The following values are all machine-learning estimates of the named functional's results, rather than calculations or measurements. Some random noise has been added.

For the interface between K(110) and FeB-type TiSi(001) containing C at 6.4 atoms per nm² (remark: not checked against measurements), the relaxed work of adhesion at the ML-predicted r2SCAN level of theory is 1.11 J/m2.
Based on ML-predicted r2SCAN, the relaxed separation energy per unit area for Na(110)/Sc2O3(110) (bixbyite structure) with 1.2e15 S atoms per square centimetre between film and substrate (remark: not checked against measurements) is estimated at 0.0 J/m².
Evaluating the relaxed work of separation (cost per unit area of detaching the film, with the impurity on the more favourable face) for a film of Al(001) on molybdenum disilicide-type MoSi2(001) with C at an areal density of 13.0 nm^-2 at the interface (remark: not checked against measurements) with ML-predicted r2SCAN gives about 0.97 J/m2.
Going by ML-predicted r2SCAN, the relaxed separation energy per unit area for Ag(001) in contact with PtCoO2(01-12) (delafossite structure) across an interface containing 8.1 O atoms per square nanometre (remark: not checked against measurements) should be 1.2 J/m².
What does ML-predicted r2SCAN+rVV10 give for the relaxed film-substrate work of separation of Cu(001) on V2C(111) (ζ-Fe2N structure) with Cl at an areal density of 11.2 nm^-2 between them (remark: this method has passed no lab check, and failed one on pairs that react)? 0.9 J/m2.
